Machine-learning estimates, not calculations

formula; functional; remark; work of separation [J/m²]
BeTe (110)/KBiS2 (10-14) stack; ML-r2SCAN+rVV10; -; 0.4
SmRh (110)/CuInSe2 (101) stack; ML-r2SCAN+rVV10; this method failed a lab check: work of separation; 1.8
Co2Al9 (001)/Tc (10-10) stack; ML-r2SCAN+rVV10; -; 4.3
P-3m1 MgBe2N2(0001) on Fm-3m TbN(100); ML-r2SCAN+rVV10; -; 1.1